Estimated by a model fitted to DFT

- HfO2 (space group Pca21), nearest-neighbor pair of a Ti atom occupying a Hf site and Nb at a Hf site: estimated HSE06 (remark: shallow levels aren't counted) -3/-4 level, VBM-referenced 5.85 eV
- zinc-blende GaP, N interstitial in the first coordination shell of Mo at a site normally held by Ga: surrogate HSE06 (remark: shallow levels aren't counted) +1/0 ionization level above the VBM 0.75 eV
- bulk 2H-MoS2, nearest-neighbour configuration of an interstitial Li atom and a single Mo atom replacing S: ML-HSE06 (remark: shallow levels aren't counted) position of the +2/+1 level above the VBM 0.22 eV
- wurtzite BeO (space group P63mc), complex of selenium at an oxygen site and a vacancy on the beryllium site: surrogate HSE06 (remark: shallow levels aren't counted) ε(+2/+1) above the valence band maximum 1.2 eV
- w-AlN, P on Al's site next to interstitial Cr: ML-predicted HSE06 (remark: shallow levels aren't counted) location of ε(-1/-2) above the valence band edge 4.93 eV
- monoclinic ZrO2, In on Zr's site next to interstitial C: ML-HSE06 (remark: shallow levels aren't counted) position of the 0/-1 level above the VBM 3.36 eV
- CuAu-I ordered InGaAs2 (space group P-4m2), In_Ga-Mo_In complex, an ordered alloy: ML-predicted HSE06 (remark: shallow levels aren't counted) transition level above valence band (+1/0) 0.54 eV
- 2H-WSe2, Zn_W-Se_i complex: estimated HSE06 (remark: shallow levels aren't counted) (-2/-3) level measured from the valence band maximum 1.17 eV
- β-Ga2O3 (space group C2/m), N_O-Cu_i complex: surrogate HSE06 (remark: shallow levels aren't counted) (+4/+3) level measured from the valence band maximum 0.59 eV
- diamond cubic Si (space group Fd-3m), single Pt atom replacing Si and substitutional Ag on the Si site side by side: estimated HSE06 (remark: shallow levels aren't counted) E(0/-1) − E_VBM 0.62 eV
- alpha-Al2O3 (space group R-3c), nearest-neighbour pair of the I-on-O substitution and the V_O defect: ML-estimated HSE06 (remark: shallow levels aren't counted) location of ε(+3/+2) above the valence band edge 3.39 eV
- SiGe, ordered as zinc blende (the real alloy is random), Si vacancy paired with interstitial Cu: estimated HSE06 (remark: shallow levels aren't counted) thermodynamic charge transition level (0/-1) from the valence band 0.45 eV